Properties predicted by machine learning for materials that may not exist (not simulated directly).

Compound & Symmetry & Case & Theory & Result \\
\hline
Ru$_{2}$TeO$_{6}$ & P4$_{2}$/mnm, tetragonal & (111) surface plane & ML-DFT-r2SCAN & H$_{2}$O adsorption energy using the regularized-restored SCAN (r²SCAN) functional -1.05 eV \\
Cu$_{3}$Os$_{3}$Au$_{3}$Se$_{8}$ & P2, monoclinic & (101) surface plane & an ML model of the study of adsorption in HSE06+D4 (starting from r²SCAN's structures) & adsorption energy of fluorine from HSE06 with the D4 dispersion correction -0.01 eV \\
ZrPd$_{2}$P$_{12}$ & C2/c, monoclinic & (10-1) surface plane & an ML model of the study of adsorption in HSE06 (starting from r²SCAN's structures) & ΔE$_{ads}$(OH) at the HSE06 level -0.41 eV \\
CaCo$_{2}$Ge$_{2}$ & I4/mmm, tetragonal & (001) surface plane & an ML model of the study of adsorption in HSE06+D4 (starting from r²SCAN's structures) & OH adsorption energy (HSE06+D4) -1.28 eV \\
AgB3As2Te2 & P-4m2 & (332) surface & ML-RPBE & carbon adsorption energy calculated with the RPBE functional 3.57 eV \\
ScTaTi2Al7Fe9 & R-3m & (0001) surface & an ML model of the study of adsorption in HSE06 (starting from r²SCAN's structures) & sulfur adsorption energy calculated with the HSE06 hybrid functional -2.65 eV \\
LiPt2Pd & Fm-3m & (110) surface & an ML model of the study of adsorption in HSE06+D4 (starting from r²SCAN's structures) & adsorption energy of hydrogen from HSE06 with the D4 dispersion correction -1.01 eV \\
CaPd$_{5}$As$_{2}$ & I4/mmm, tetragonal & (114) surface plane & an ML model of the study of adsorption in HSE06+D4 (starting from r²SCAN+rVV10's structures) & adsorption energy of sulfur from HSE06 with the D4 dispersion correction -1.55 eV \\
BaSbSe$_{2}$F & P-1, triclinic & (001) surface plane & ML-RPBE & hydrogen adsorption energy calculated with the RPBE functional 0.96 eV \\
C14H15N3OS2 & P-1 & (101) surface & an ML model of the study of adsorption in HSE06 (starting from r²SCAN+rVV10's structures) & oxygen adsorption energy calculated with the HSE06 hybrid functional 2.40 eV \\
CaSi$_{2}$Sb & P2$_{1}$/m, monoclinic & (001) surface plane & an ML model of the study of adsorption in HSE06+D4 (starting from r²SCAN's structures) & adsorption energy of hydrogen from HSE06 with the D4 dispersion correction -0.17 eV \\
LaNbO$_{4}$ & C2/c, monoclinic & (010) surface plane & an ML model of the study of adsorption in HSE06 (starting from r²SCAN's structures) & ΔE$_{ads}$(OH) at the HSE06 level 2.12 eV \\
SnSe$_{3}$ & Cmcm, orthorhombic & (001) surface plane & ML-RPBE & *OH adsorption energy ΔE from RPBE 0.91 eV \\
BaFe3As3 & P21/m & (10-1) surface & ML-RPBE & *CH$_{3}$ adsorption energy ΔE from RPBE 1.03 eV \\
CaCdZn$_{2}$S$_{4}$ & I-42m, tetragonal & (102) surface plane & ML-DFT-r2SCAN & r²SCAN adsorption energy of O 1.61 eV \\
Hg$_{2}$GeAs$_{8}$S$_{7}$ & Cc, monoclinic & (010) surface plane & ML-DFT-r2SCAN & CO adsorption energy using the regularized-restored SCAN (r²SCAN) functional -0.24 eV \\
Si$_{5}$Ir$_{10}$Au$_{3}$ & P-3m1, trigonal & (0001) surface plane & ML-DFT-r2SCAN & r²SCAN adsorption energy of H 0.05 eV \\
GdCr$_{3}$Al$_{2}$ & Cmmm, orthorhombic & (110) surface plane & ML-RPBE & *CO adsorption energy ΔE from RPBE -1.70 eV \\
Ba$_{2}$Hf$_{3}$ & Immm, orthorhombic & (110) surface plane & ML-RPBE & hydrogen adsorption energy calculated with the RPBE functional -0.58 eV \\
U2In2C & P63/mmc & (0001) surface & ML-DFT-r2SCAN & r²SCAN adsorption energy of F -1.70 eV \\
Li2NpSnSe4 & P2/m & (111) surface & ML-RPBE & hydrogen adsorption energy calculated with the RPBE functional 0.23 eV \\
LuCO4 & C2/c & (010) surface & ML-RPBE & oxygen adsorption energy calculated with the RPBE functional 3.51 eV \\
Tl2CdSnTe4 & I-42m & (110) surface & ML-DFT-r2SCAN & CO adsorption energy using the regularized-restored SCAN (r²SCAN) functional -0.21 eV \\
Y₄AuTe₃ & Cmmm & (110) slab & ML-DFT-r2SCAN & r²SCAN adsorption energy of H -0.81 eV \\
CaYCo$_{2}$Si$_{4}$ & Amm2, orthorhombic & (122) surface plane & ML-RPBE & *CO adsorption energy ΔE from RPBE -1.88 eV \\
Bi$_{2}$MgTe$_{4}$ & R-3m, rhombohedral & (0001) surface plane & ML-DFT-r2SCAN & r²SCAN adsorption energy of O 2.02 eV \\
Ba$_{3}$AgSn$_{3}$ & C2/m, monoclinic & (20-1) surface plane & an ML model of the study of adsorption in HSE06 (starting from r²SCAN+rVV10's structures) & ΔE$_{ads}$(COOH) at the HSE06 level -1.24 eV \\
V$_{2}$InSb$_{3}$ & P-4m2, tetragonal & (112) surface plane & ML-DFT-r2SCAN & r²SCAN adsorption energy of H -0.40 eV \\
NiPdAu$_{2}$ & P4/mmm, tetragonal & (201) surface plane & ML-RPBE & carbon adsorption energy calculated with the RPBE functional 2.73 eV \\
CaSiN$_{2}$ & Pna2$_{1}$, orthorhombic & (100) surface plane & an ML model of the study of adsorption in HSE06 (starting from r²SCAN's structures) & sulfur adsorption energy calculated with the HSE06 hybrid functional -1.09 eV \\
Sc$_{2}$AlSi & Amm2, orthorhombic & (013) surface plane & ML-RPBE & nitrogen adsorption energy calculated with the RPBE functional -1.73 eV \\
Zn$_{2}$Sn$_{9}$Bi$_{13}$ & C2/m, monoclinic & (10-2) surface plane & ML-RPBE & hydrogen adsorption energy calculated with the RPBE functional 0.27 eV \\